Estimates, from a fitted model

Columns: ML-estimated ΔH_f [eV/atom]; ML-estimated atomic volume [Å³ per atom]; ML-estimated bulk modulus [GPa]
Li2MgTa6Co3O20: -2.70 11.07 161
Pd7Au: -0.04 15.04 190
CaTl2Fe2SnS7: -0.82 24.3 34.6
Sr3Mn2AsO3F13: -3.05 13.19 58
K4P6O17: -2.52 14.85 30.3
HfC0.9329Sb0.0491: -1.05 13.07 230
FeH2SeO5 (C2/c): -1.13 10.85 45.8
Cu3Te2Au: -0.12 20.0 61